Surrogate-model predictions

When a single Cu atom replacing C as a nearest neighbour of an extra O atom between lattice sites in 4H-SiC is calculated with ML-estimated HSE06, the binding energy of the 0 complex is 1.53 eV.

We ran estimated HSE06 on a nearest-neighbor pair of a Co interstitial and substitutional Be on the Hf sublattice in ferroelectric orthorhombic HfO2 and found that its binding energy of the pair in charge state 0 is 2.24 eV.

We ran ML-estimated HSE06 on Ag at a Si site paired with B on the Si site in diamond cubic Si and found that its defect-pair binding energy for Ag_Si(0) + B_Si(-1) → Ag_Si–B_Si(-1) is 0.27 eV.

When substitutional Re on the Ga sublattice next to Zn substituting for Ga in InGaZnO4 (space group P2/m) (an ordered alloy) is calculated with surrogate HSE06 (remark: shallow levels aren't counted), the transition level above valence band (+3/+2) is 1.62 eV.

We ran ML-HSE06 on interstitially diffusing W carrying total charge +1 in monoclinic ZrO2 and found that its long-range migration barrier is 3.06 eV.

We ran estimated HSE06 on the Cu-on-In substitution adjacent to Y on the In sublattice in In0.5Ga0.5As, with In and Ga in alternate (001) planes (the real alloy is mostly random) and found that its binding energy (positive if they attract) (Fermi level at mid-gap) is 0.04 eV.

When Al occupying one Si site immediately neighbouring a single Y atom replacing Si in HfSiO4 (space group I41/amd) is calculated with surrogate HSE06, the binding energy, neutral complex from neutral partners is 0.62 eV.

When the nearest-neighbour pair of Mg on the Al sublattice and Mo occupying one Al site in wurtzite AlN is calculated with surrogate HSE06, the binding energy (Fermi level at mid-gap) is 0.59 eV.

We ran estimated HSE06 on a Cl interstitial next to an extra, interstitial Cu atom in theta-Al2O3 (space group C2/m) (remark: shallow levels aren't counted) and found that its +3/+2 level relative to the VBM is 1.11 eV.

We ran ML-HSE06 on a complex of Be in place of one B atom and substitutional Ga on the B sublattice in cubic BN (remark: shallow levels aren't counted) and found that its transition level above valence band (0/-1) is 0.43 eV.

We ran ML-predicted HSE06 on nickel at a germanium site next to the germanium vacancy in germanium and found that its binding energy (positive if they attract) (Fermi level at mid-gap) is 1.5 eV.

We ran ML-predicted r2SCAN on Mg-site Mn with an adjacent Mg vacancy with charge +3 in rock-salt MgO and found that its migration barrier is 3 eV.

When a complex of the P_Si substitutional defect and Be on the Si sublattice at nearest-neighbour separation in β-Si3N4 is calculated with surrogate HSE06 (remark: shallow levels aren't counted), the +1/0 thermodynamic level (from VBM) is 0.06 eV.

When Co_i, q = +2 in YF3 (space group Pnma) (orthorhombic) is calculated with ML-estimated r2SCAN, the migration enthalpy is 1.78 eV.

When N at a site normally held by O next to a single W atom replacing Zr in Hf0.5Zr0.5O2 in hafnia's polar orthorhombic form, with Hf and Zr in alternate (001) planes is calculated with ML-HSE06, the complex binding energy, N_O(-1) + W_Zr(-4) → N_O–W_Zr(-5) is -0.44 eV.

We ran ML-estimated HSE06 on a P_La substitution paired with Sb in place of one La atom in rhombohedral LaAlO3 (remark: shallow levels aren't counted) and found that its transition level above valence band (+4/+2) is 2.8 eV.

We ran ML-estimated HSE06 on a Li interstitial beside Ag in place of one Be atom in wurtzite BeO (space group P63mc) (remark: shallow levels aren't counted) and found that its +1/0 ionization level above the VBM is 1.83 eV.

We ran ML-estimated HSE06 on one Sr atom in place of a host Ga atom directly beside Li occupying one Ga site in wurtzite GaN (space group P63mc) and found that its E_B (neutral) is 1.83 eV.

When the F-on-As substitution paired with N on the As sublattice at nearest-neighbour distance in cubic GaAs is calculated with surrogate HSE06 (remark: shallow levels aren't counted), the +2/+1 ionization level above the VBM is 0.65 eV.

We ran ML-predicted r2SCAN on Cr migration by the interstitial mechanism in In2O3 (space group Ia-3) (bixbyite, charge +4) and found that its hopping barrier for long-range diffusion is 1.28 eV.

When Al on the Ga sublattice directly beside Ba substituting for Ga in β-Ga2O3 is calculated with ML-HSE06, the fixed-charge binding energy (q = +1) is 0.23 eV.

We ran ML-predicted HSE06 on Al at a site normally held by Mo as a nearest neighbour of interstitial Mn in 2H-MoS2 (remark: shallow levels aren't counted) and found that its location of ε(0/-1) above the valence band edge is 0.65 eV.

We ran ML-HSE06 on Sr on the B site paired with an extra, interstitial Li atom in zinc-blende BAs and found that its binding energy (positive if they attract) (Sr_B(-1) + Li_i(+1) → Sr_B–Li_i(0)) is 1.02 eV.

When the V_O-V_O pair in ceria (CeO2) (space group Fm-3m) is calculated with ML-predicted HSE06 (remark: shallow levels aren't counted), the transition level above valence band (+1/0) is 3.03 eV.